compound & space group & method & result \\
\hline
C14H18CuIN4S2 & C2/c & ML-r2SCAN+rVV10 & estimated SOC-corrected minimum direct gap 2.3 eV \\
MgAsP & Cc & ML-r2SCAN shifted to the HSE06 gap & absorption threshold for vertical transitions at α = 1 μm⁻¹ 1.8 eV \\
GeNbWO5N & Cc & ML-r2SCAN+U & electron mass parallel to the c-axis 1.6 m_0 \\
Na2HfBr6 & R-3 & ML-r2SCAN+rVV10 shifted to the HSE06 gap & refractive index perpendicular to the c axis at 589 nm 1.9 \\
Ac8V6O19 & Amm2 & ML-DFT-r2SCAN & V/N 14 Å3/atom \\
ThCo & Pm-3m & ML-DFT-r2SCAN & vibrational free energy F_vib at T = 298 K -61 meV/atom \\
Sn4Mg5Al & C2/m & ML-DFT-r2SCAN & cohesive energy 2.6 eV/atom \\
Cd4SiS6 & Cc & ML-DFT-r2SCAN & hydrostatic bulk modulus 41 GPa \\
Rh2SrSn & I4122 & ML-DFT-r2SCAN & R(450 nm) 47 % \\
Sr6Al9Co2Cu2Ni & Pmm2 & ML-DFT-r2SCAN & DOS at EF 0.47 per eV per atom \\
Fr2ZnGe & Cmcm & ML-DFT-r2SCAN & cohesive energy 1.9 eV/atom \\
La4GeP2Se & P2/m & ML-r2SCAN+rVV10 & DOS at EF 0.16 per eV per atom \\